melt-quenched amorphous ZrSi
functional: ML-DFT-r2SCAN
remark: a learned potential made the glass
density: 5.42 g/cm³

KAuBr4 in P21/c, at 300 K
functional: ML-r²SCAN+rVV10
isotopically pure lattice thermal conductivity: 0.39 W/(m K)

Ba2Sb2O7(11-1) in C2/m, from the bulk band edges
functional: ML-DFT-r2SCAN
ionization potential: 6.12 eV

AgMg(110) on CdF2(110) (fluorite structure)
functional: ML-r²SCAN+rVV10
remark: this method failed a lab check
work of separation: 1.65 J/m²

Fe5In3Si2 in Cmcm
functional: ML-DFT-r2SCAN
plasma frequency: 3.14 eV

β-In0.5Ga1.5O3/β-Al1.5Ga0.5O3 on β-Ga2O3(010)
functional: an ML model of a dielectric-dependent hybrid + spin-orbit coupling
remark: this method failed a lab check
hole barrier from the first layer into the second: 0.17 eV

C17H21NO in P-1
functional: ML-r²SCAN+rVV10
shear modulus: 5.2 GPa

Si0.7Zr0.3O1.45N0.36 on SiGe3
functional: ML-r²SCAN with hybrid band edges
remark: a learned potential made the glass; this method failed a lab check
electron barrier: 2.56 eV

melt-quenched amorphous Si33.1Lu4.3Al2O30.3N30.3
functional: ML-DFT-r2SCAN
remark: a learned potential made the glass
static dielectric constant: 7.7

Rb2BaLaI2Cl5 in Pnma
functional: ML-DFT-HSE06
energy of formation: -2.33 eV per atom

La3YFe2Ge2B8 in P312
functional: ML-DFT-r2SCAN
plasma frequency: 1.38 eV

HgCoO2 in R-3m, temperature: 300
functional: ML-DFT-r2SCAN
mean lattice thermal conductivity with one isotope of each element at 300 K by the Boltzmann equation in r2SCAN: 35 W/(m K)

SnCu8In3 in P3m1
functional: ML-DFT-r2SCAN
plasma frequency: 5.29 eV

Rh(100)/1L-Sb2Te3 junction
functional: ML-r²SCAN+rVV10 with HSE06 band edges
remark: this method failed a lab check
electron barrier: -0.12 eV

Ni/InAlAs2(110) contact
functional: ML-DFT-r2SCAN
interface energy: 0.77 J/m²

Hf(0001)/1L-MoSi2N4 junction
functional: ML-r²SCAN+rVV10
unrelaxed work of separation: 0.38 J/m²

TiSe2/1L-phosphorene junction
functional: ML-r²SCAN+rVV10 with HSE06 band edges
remark: this method failed a lab check
electron barrier: 1.27 eV

RaCaAs2PbO8 in P4nc
functional: ML-DFT-r2SCAN
bulk modulus: 57 GPa

amorphous Si63Ba21Zr16 oxynitride with 55% N
functional: ML-r²SCAN+rVV10
remark: a learned potential made the glass
Young's modulus: 104 GPa

MgV2O4 in Pbcm
functional: ML-r²SCAN+U
hole mass: 5.8 m_e

ZnGa2VO6 in C2/c
functional: ML-r²SCAN+U
bulk modulus: 148 GPa

Cu3BO6 in Pnma
functional: ML-GW (G₀W₀@HSE06)
predicted band gap: 1.41 eV

Ni3Sb/diamond(100) contact
functional: ML-r²SCAN with HSE06 band edges
remark: this method failed a lab check
electron barrier: 4.41 eV

H19C29ClO5 in P-1
functional: ML-DFT-HSE06
predicted band gap: 2.73 eV

melt-quenched amorphous B0.37C0.63:H (8 at.% H, density 1.727 g/cm³)
functional: ML-r²SCAN+rVV10
remark: a learned potential made the glass
Young's modulus: 155 GPa

ScPO4 in Cmcm, Sc self-interstitial
functional: ML-r²SCAN with HSE06 band edges
remark: further charges may be stable
transition level above valence band (+1/0): 5.48 eV

YB12/GaP(110) contact
functional: ML-r²SCAN with HSE06 band edges
remark: this method failed a lab check
electron barrier: 0.97 eV

Zn2InO4 in C2/m, Zn_{i} migration, ion charge: 2, path: the easiest
functional: ML-r²SCAN on a learned potential's paths
migration barrier: 0.52 eV

amorphous Si40Ga16Te36S8
functional: ML-r²SCAN+D3
remark: a learned potential made the glass
predicted gap without tail states: 1.40 eV

Ba4Sn2IrRhO12 in Pmma
functional: ML-DFT-r2SCAN
energy of formation: -2.15 eV per atom

Cs3RbCd4Rh4F24 in Imma
functional: ML-DFT-HSE06
predicted band gap: 3.32 eV

interface of BiScO3 with Sr0.5Pb0.5Hf0.75Sn0.25O3 on a (001) Sr0.5Pb0.5HfO3 substrate
functional: an ML model of a dielectric-dependent hybrid + spin-orbit coupling
remark: this method failed a lab check
hole barrier from the first layer into the second: 0.05 eV